Estimated by a model fitted to DFT

* anatase TiO2, mobile interstitial Ta in charge state +5: ML-predicted HSE06 migration energy 2.39 eV
* wurtzite GaN, interstitial Be next to interstitial H: ML-HSE06 (remark: shallow levels aren't counted) transition level for +3/+1 relative to the VBM 1.44 eV
* HfO2 [Pca21], interstitial Co and the Cr interstitial side by side: ML-estimated HSE06 (remark: shallow levels aren't counted) -1/-2 transition level relative to the CBM (downward) 0.93 eV
* zinc-blende GaAs, Te occupying one As site with the Ag_Ga substitutional defect as its nearest neighbour: surrogate HSE06 (remark: shallow levels aren't counted) ε(0/-1) − E_V 0.3 eV
* beta-Ga2O3, Na substituting for Ga paired with a single Se atom replacing O at nearest-neighbour distance: ML-estimated HSE06 neutral binding energy 2.54 eV
* silicon, Ag on Si's site next to interstitial N: ML-predicted HSE06 (remark: shallow levels aren't counted) +1/0 level relative to the VBM 0.21 eV
* germanium, Ru_Ge-Mn_i complex: ML-estimated HSE06 binding energy of the complex formed via Ru_Ge(+1) + Mn_i(+1) → Ru_Ge–Mn_i(+2) 0.46 eV
* bixbyite In2O3, 1NN complex of the V_O defect with a single S atom replacing O: ML-estimated HSE06 (remark: shallow levels aren't counted) position of the +4/+2 level above the VBM 0.95 eV
* θ-Al2O3 [C2/m], copper replacing an aluminum atom paired with a phosphorus atom occupying an oxygen site: ML-estimated HSE06 binding energy (positive if they attract) (Cu_Al(0) + P_O(+3) → Cu_Al–P_O(+3)) 3.96 eV
* SiO2 [P3221], +2 state of Cu in interstitial configuration, α-quartz: ML-estimated HSE06 migration barrier 0.1 eV
* 4H-SiC, one Bi atom in place of a host C atom paired with an empty C lattice site at nearest-neighbour distance: ML-estimated HSE06 (remark: shallow levels aren't counted) +3/+2 level relative to the VBM 0.99 eV
* monoclinic ZrO2, nearest-neighbour pair of a single W atom replacing Zr and interstitial C: ML-predicted HSE06 (remark: shallow levels aren't counted) energy of the +6/+5 transition below the conduction band bottom 3.09 eV
* zinc-blende InP, complex of Ca replacing an In atom and a Na atom occupying an In site: ML-estimated HSE06 (remark: shallow levels aren't counted) 0/-1 ionization level above the VBM 0.15 eV
* wurtzite BeO, interstitial Ru atoms in charge state +2: ML-r2SCAN migration enthalpy 2.3 eV
* hexagonal La2O3, complex of a Be_La substitution and nitrogen on the oxygen site: ML-estimated HSE06 binding energy (attraction positive) for Be_La(-1) + N_O(+3) → Be_La–N_O(+2) 2.04 eV
* w-AlN, Ba on Al's site next to Zn on Al's site: ML-estimated HSE06 (remark: shallow levels aren't counted) transition level above valence band (+1/0) 0.71 eV
* sphalerite (ZnS), nearest-neighbour configuration of Ag on the Zn sublattice and Cu substituting for Zn: ML-predicted HSE06 binding energy (positive if they attract) (Ag_Zn(0) + Cu_Zn(+1) → Ag_Zn–Cu_Zn(+1)) 0.28 eV
* wurtzite ZnO, As replacing a Zn atom next to a Mg_Zn substitution: estimated HSE06 (remark: shallow levels aren't counted) E(+2/+1) − E_VBM 1.41 eV
* zinc-blende SiGe [F-43m], nearest-neighbor pair of Cd replacing a Si atom and As in place of one Si atom, an ordered alloy: surrogate HSE06 binding energy (positive if they attract) (As_Si(+1) + Cd_Si(-1) → As_Si–Cd_Si(0)) 0.39 eV
* InGaZnO4 [P2/m], nearest-neighbour pair of a single Zr atom replacing In and a single W atom replacing Zn, an ordered alloy: ML-estimated HSE06 (remark: shallow levels aren't counted) position of the +3/+2 level above the VBM 2.49 eV
* zinc-blende ZnSe [F-43m], interstitial Cl atom paired with Sc at a site normally held by Zn at nearest-neighbour distance: ML-estimated HSE06 association energy for Sc_Zn(+1) + Cl_i(0) → Sc_Zn–Cl_i(+1) 0.32 eV
* MgO, P_O–V_O complex in the 0 charge state, rock-salt: estimated r2SCAN kinetic barrier to long-range diffusion 4.08 eV
* zinc-blende BAs, Ni atom at an interstitial site beside interstitial F: estimated HSE06 binding energy (positive if they attract) (between neutral defects) 0.44 eV
* HfZrO4 [Pc], B_Hf substitutional defect with interstitial Cr as its nearest neighbour, an ordered alloy: ML-estimated HSE06 binding energy (attraction positive) for B_Hf(-1) + Cr_i(+3) → B_Hf–Cr_i(+2) 2.59 eV
* rutile GeO₂ [P4₂/mnm], F-for-O substitution neighboring interstitial vanadium: ML-HSE06 (remark: shallow levels aren't counted) transition level above valence band (+2/+1) 3.03 eV